Estimates from a network trained on simulations (not simulated directly):

Formula	Space group	Method	Result
Fm-3m AgCl(110) on P63/mmc BN(0001)	-	ML-r2SCAN+rVV10	shortest interfacial contact distance 3.2 Å
Rb6ZnF12	R-3	ML-r2SCAN meta-GGA	hole effective mass along c 19 m_e